ML-r2SCAN with HSE06's shift predicts that amorphous Al37Si31La19Mg13 oxide (remark: a learned potential made the glass; this method failed a lab check) has an estimated Tauc bandgap Eg of 6.43 eV.

ML-HSE06 gives MgIn2Ga2O7 (#11) a high-frequency dielectric constant ε∞ of 3.66.

ML-HSE06 predicts that Ra2CaS3 (C2) has an estimated electronic band gap of 3.25 eV.

ML-r2SCAN gives Y5PW4 (I4/m) a bulk modulus B0 of 93 GPa.